Machine-learning estimates, not calculations

Within estimated r2SCAN+rVV10, titanium dioxide (110) [P4_2/mnm] with a cubic aluminum arsenide (110) overlayer is found to have a work of interfacial separation of 0.66 J m⁻².
Within estimated r2SCAN+rVV10, Im-3m Mo(110) on Fd-3m SrPd2(100) is found to have a work of interfacial separation of 3.04 J m⁻².
Pm-3m PrHg(100) on P42/mmc PtS(101) was studied in estimated r2SCAN+rVV10 (remark: this method failed a lab check: work of separation), where its work of interfacial separation equals 3.02 J m⁻².
Within estimated r2SCAN+rVV10, full-Heusler Co2MnSn(111) with a tetragonal tungsten monoboride (001) overlayer is found to have a work of interfacial separation of 4.68 J m⁻².
Within estimated r2SCAN+rVV10, A15 trichromium silicide (110) with a tetragonal MnPd(110) overlayer is found to have a work of interfacial separation of 4.2 J m⁻².
Fm-3m TiN(100) on Fm-3m Na2Te(110) was studied in estimated r2SCAN+rVV10 (remark: this method failed a lab check: work of separation), where its work of interfacial separation equals 0.43 J m⁻².
Within estimated r2SCAN+rVV10, orthorhombic TlAgTe(101) with a hexagonal hafnium(10-11) overlayer (remark: this method failed a lab check: work of separation) is found to have a work of interfacial separation of 2.1 J m⁻².
Within estimated r2SCAN+rVV10, I4/mcm Nb5Si3(100) on Fm-3m Ir(111) is found to have a work of interfacial separation of 4.92 J m⁻².
NaCl-type lithium iodide (110) with a trigonal germanium dioxide (10-11) overlayer was studied in estimated r2SCAN+rVV10, where its work of interfacial separation equals 0.9 J m⁻².
Within estimated r2SCAN+rVV10, cubic cadmium fluoride (111) with a body-centered cubic tungsten(111) overlayer (remark: this method failed a lab check: work of separation) is found to have a work of interfacial separation of 1.61 J m⁻².
Within estimated r2SCAN+rVV10, orthorhombic AuSn4(001) with an orthorhombic palladium monosilicide (011) overlayer is found to have a work of interfacial separation of 1.66 J m⁻².
Within estimated r2SCAN+rVV10, orthorhombic Nb2B3(010) with a cubic TiIr3(110) overlayer is found to have a work of interfacial separation of 5.05 J m⁻².
indium monoselenide (0001) [P6_3/mmc] with a C54 RuAl2(001) overlayer was studied in estimated r2SCAN+rVV10, where its work of interfacial separation equals 0.6 J m⁻².
Ni(111) on HfC(001) (rock salt structure) was studied in estimated r2SCAN+rVV10 (remark: this method has passed no lab check, and failed one on pairs that react), where its work of separation (WoS) equals 3.12 J m⁻².
cubic YNiBi(100) with a hexagonal cadmium sulfide (10-10) overlayer was studied in estimated r2SCAN+rVV10, where its work of interfacial separation equals 1.2 J m⁻².
Within estimated r2SCAN+rVV10, R-3m Bi(01-15) on P4/mmm FePd(101) is found to have a work of interfacial separation of 1.77 J m⁻².
trigonal beryllium fluoride (10-10) with a rhombohedral bismuth(0001) overlayer was studied in estimated r2SCAN+rVV10 (remark: this method failed a lab check: work of separation), where its work of interfacial separation equals 0.32 J m⁻².
Within estimated r2SCAN+rVV10, NaCl-type terbium arsenide (100) with a cubic iridium(111) overlayer is found to have a work of interfacial separation of 2.96 J m⁻².
Within estimated r2SCAN+rVV10, delafossite PtCoO2(11-20) with a bct indium(101) overlayer is found to have a work of interfacial separation of 2.13 J m⁻².
hexagonal cobalt(0001) with a B2 LiTl(110) overlayer was studied in estimated r2SCAN+rVV10, where its work of interfacial separation equals 2.18 J m⁻².
Within estimated r2SCAN+rVV10, L12 ThRh3(111) with a 3C-Ag(110) overlayer is found to have a work of interfacial separation of 2.46 J m⁻².
Within estimated r2SCAN+rVV10, Fe(110) on CoSi(001) (FeSi structure) (remark: this method has passed no lab check, and failed one on pairs that react) is found to have a work of separation (WoS) of 3.75 J m⁻².
Within estimated r2SCAN+rVV10, Cmcm Hf3AlN(010) on F-43m GaN(110) (remark: this method failed a lab check: work of separation) is found to have a work of interfacial separation of 3.94 J m⁻².
tetragonal dicobalt boride (110) with a tetragonal tantalum tetratelluride (100) overlayer was studied in estimated r2SCAN+rVV10, where its work of interfacial separation equals 1.87 J m⁻².